Rough figures, taken from calculations and perturbed at random

| Compound | Space group | System | Theory | Remark | Result |
|---|---|---|---|---|---|
| 4H-SiC | - | Sc at the Si position next to vanadium at the Si position | approximate DFT-HSE06 | - | association energy for (Sc_Si-vanadium_Si)^{1+} formed from Sc_Si^{0} + vanadium_Si^{1+} (> 0 is attractive) 0.24 eV |
| rutile SnO2 | - | complex of Al in place of one Sn atom and Ta on the Sn site | approximate HSE06 | - | binding energy evaluated at the valence band's top -0.24 eV |
| diamond cubic Si | - | interstitial H and interstitial O side by side | approximate HSE06 | - | complex binding energy with E_F at the valence band's top -0.06 eV |
| wurtzite ZnO | P63mc | complex of Si substituting for Zn and the F-on-O substitution at nearest-neighbour separation | approximate HSE06 | - | binding energy associated with F_O(+1) + Si_Zn(+2) → F_O–Si_Zn(+3) -1.59 eV |
| Hf0.5Zr0.5O2 in hafnia's polar orthorhombic form, with Hf and Zr in alternate (001) planes | - | Al substituting for Zr paired with an extra, interstitial H atom | approximate HSE06 | - | E_B (neutral) 4.78 eV |
| zinc-blende BAs | - | single C atom replacing As as a nearest neighbour of C at a site normally held by As | approximate HSE06 | - | association energy for C_As(-1) + C_As(-1) → C_As–C_As(-2) -0.96 eV |
| monoclinic ZrO2 | - | substitutional Sc on the Zr site and Cl occupying one O site side by side | approximate HSE06 | the host may rearrange around Cl_O–Sc_Zr(+4); the host may rearrange around Cl_O(+3); the host may rearrange around Sc_Zr(+1) | binding energy (Fermi level at the host's own trapped hole's level) 0.93 eV |
| germanium | - | Li interstitial directly beside the Sn-on-Ge substitution | approximate HSE06 | - | Fermi-level-dependent binding energy at mid-gap -0.06 eV |
| sapphire (Al2O3) | - | O atom at an interstitial site beside interstitial H | approximate HSE06 | - | complex binding energy, H_i(+1) + O_i(0) → H_i–O_i(+1) 0.89 eV |
| HfSiO4 | I41/amd | complex of Al on the Si site and Y substituting for Hf | approximate HSE06 | the host may rearrange around Al_Si–Y_Hf(+1) | pair binding energy at total charge +1 0.32 eV |
| wurtzite GaN | - | Al on Ga's site next to Zn on Ga's site | approximate HSE06 | - | binding energy (positive if they attract) (Fermi level at the valence band's top) 0.27 eV |
| β-Ga2O3 | - | N_O-H_i pair | approximate HSE06 | - | binding energy, neutral complex from neutral partners 3.54 eV |
| monoclinic HfO2 | P21/c | C_O-Cu_i pair | approximate HSE06 | C_O–Cu_i(+7) may not be converged; the host may rearrange around C_O(+6); C_O(+6) may not be converged; a level of C_O–Cu_i may be missing | binding energy associated with C_O(+6) + Cu_i(+1) → C_O–Cu_i(+7) -0.38 eV |
| bulk 2H-MoS2 | - | N_S-Se_S pair | approximate HSE06 | - | binding energy (positive if they attract) (Fermi level at the valence band's top) 0.03 eV |
| zinc-blende InP | - | O on P's site next to Se on P's site | approximate HSE06 | - | complex binding energy for total charge +2 -0.33 eV |
| tetragonal SrTiO3 | - | first-neighbour pair formed by Sc substituting for Ti and substitutional Sc on the Ti site | approximate HSE06 | sensitive to the host's soft mode; the perfect host can distort, which the reference lacks | binding energy (positive if they attract) (Fermi level at the host's own trapped hole's level) 0.27 eV |
| wurtzite AlN | P63mc | nearest-neighbour configuration of one Si atom in place of a host Al atom and Sc occupying one Al site | approximate HSE06 | - | binding energy (positive if they attract) (Sc_Al(0) + Si_Al(-1) → Sc_Al–Si_Al(-1)) 0.48 eV |
| SiGe, ordered as zinc blende (the real alloy is random) | - | nearest-neighbour pair of a single As atom replacing Si and a single B atom replacing Ge | approximate HSE06 | - | pair binding energy (As_Si(+1) + B_Ge(-1) → As_Si–B_Ge(0)) 0.25 eV |
| diamond | - | Ge substituting for C with one Be atom in place of a host C atom as its nearest neighbour | approximate HSE06 | - | binding energy (positive if they attract) (between neutral defects) 2.98 eV |
| α-quartz SiO2 | - | Ga on Si's site next to interstitial H | approximate HSE06 | - | binding energy for all-neutral constituents 6.61 eV |
| zinc-blende BN | - | 1NN complex of Mg occupying one B site with C occupying one B site | approximate HSE06 | - | binding energy (positive if they attract) (C_B(+1) + Mg_B(-1) → C_B–Mg_B(0)) 1.1 eV |
| crystalline InGaZnO4, with Ga and Zn ordered in rows | - | interstitial O with Hf at a site normally held by In as its nearest neighbour | approximate HSE06 | - | binding energy (positive if they attract) (Hf_In(+1) + O_i(+1) → Hf_In–O_i(+2)) 0.38 eV |
| bixbyite Sc2O3 | - | first-neighbour pair formed by the Mg-on-Sc substitution and Al substituting for Sc | approximate HSE06 | the host may rearrange around Al_Sc–Mg_Sc(+1); the host may rearrange around Mg_Sc(+1) | pair binding energy at total charge +1 0.21 eV |
| zircon, ZrSiO4 | - | F in place of one O atom paired with substitutional N on the O sublattice | approximate HSE06 | - | complex binding energy for total charge 0 0.25 eV |
| zinc-blende GaAs | - | single Te atom replacing As in the first coordination shell of the V_Ga defect | approximate HSE06 | v_Ga can rearrange into a lower defect | binding energy with pair and constituents neutral 2.18 eV |